Estimated by a model fitted to DFT

crystal, space group, case, functional, remark, result
polar orthorhombic HfO2, -, La_Hf-N_i pair, ML-predicted HSE06, shallow levels aren't counted, transition level above valence band (+2/+1) 1.42 eV
A-La2O3, -, one Ni atom in an interstitial position as a nearest neighbour of Mg at a site normally held by La, ML-predicted HSE06, shallow levels aren't counted, transition level for +1/0 relative to the VBM 2.47 eV
wurtzite GaN, -, C-on-Ga substitution adjacent to the La_Ga substitutional defect, ML-estimated HSE06, shallow levels aren't counted, (+2/+1) level measured from the valence band maximum 0.33 eV
alpha-Al2O3, -, substitutional Lu on the Al site next to La at a site normally held by Al, surrogate HSE06, shallow levels aren't counted, E(+1/0) − E_VBM 0.94 eV
α-quartz SiO2, -, complex of a F_O substitution and a K_i interstitial, estimated HSE06, shallow levels aren't counted, transition level above valence band (+2/0) 3.86 eV
4H-SiC, -, Be substituting for Si adjacent to Bi substituting for C, ML-predicted HSE06, shallow levels aren't counted, ε(0/-1) referenced to the valence band edge 1.37 eV
rutile GeO2, -, Mg at a site normally held by Ge next to the Sb_Ge substitutional defect, ML-HSE06, shallow levels aren't counted, transition level above valence band (0/-1) 0.83 eV
silicon, -, Fe_i defect paired with P at a site normally held by Si at nearest-neighbour distance, estimated HSE06, shallow levels aren't counted, thermodynamic charge transition level (+2/+1) from the valence band 0.28 eV
zinc-blende GaAs, -, 1NN complex of Nb on the Ga sublattice with interstitial Na, ML-estimated HSE06, shallow levels aren't counted, transition level above valence band (+2/+1) 0.33 eV
"crystalline InGaZnO4, with Ga and Zn ordered in rows", -, Ga vacancy paired with an O interstitial, surrogate HSE06, shallow levels aren't counted, "-2/-3 level, VBM-referenced 2.45 eV"
wurtzite ZnO, P63mc, nearest-neighbour configuration of the Na-on-Zn substitution and the Te_O substitutional defect, ML-HSE06, shallow levels aren't counted, transition level above valence band (+1/0) 1.01 eV
w-AlN, -, Sn_Al-Ti_Al pair, ML-predicted HSE06, shallow levels aren't counted, (+2/+1) level measured from the valence band maximum 2.94 eV
bulk hexagonal BN, -, Al on the B sublattice as a nearest neighbour of substitutional Cu on the B site, ML-estimated HSE06, shallow levels aren't counted, "-1/-2 level, VBM-referenced 3.15 eV"